Estimates, from a fitted model

# ML-estimated elastic constant C11 [GPa]; ML-estimated melting temperature [kelvin]; ML-estimated volume per atom [Å³]; ML-estimated energy of formation [eV/atom]; ML-estimated bulk modulus [GPa]
Y$_{0.85}$La$_{0.15}$Si$_{2}$, 130 1600 18.91 -0.62 90
Na0.1Cu0.9, 156 1200 12.92 0.02 110
Ho6Mn2Ge7O25, 221 1700 12.85 -2.8 150
CsRbCl2 [Fm-3m], 35.6 920 37.4 -2.3 16
Ti$_{0.45}$Fe$_{0.55}$, 267 1600 13.20 -0.23 180
Y$_{0.02}$V$_{0.98}$, 225 2100 14.16 -0.03 160
Sb6.64W3S0.36, 187 1500 21.9 0.01 120
TlZnF$_{3}$, 127 940 14.24 -2.3 76